| compound | symmetry | method | remark | result |
|---|---|---|---|---|
| In0.8125Al0.125Ga0.0625As–AlGaAs (Al fraction 0.5) heterointerface (substrate: GaAs(001)) | - | ML-HSE06 + SOC | this method failed a lab check | hole barrier from the first layer into the second 0.49 eV |
| tetragonal O4 Rb1 Sb1 Si1 | P4/mmm | ML-r2SCAN+rVV10 | - | hole mass 1.75 m_e |
| CoVO4 | C2/m | ML-DFT-r2SCAN | without LO-TO splitting | highest zone-center phonon 942 cm⁻¹ |
| orthorhombic Hf1 P1 Sb1 Zn1 | I2_12_12_1 | ML-DFT-HSE06 | - | predicted band gap 0.00 eV |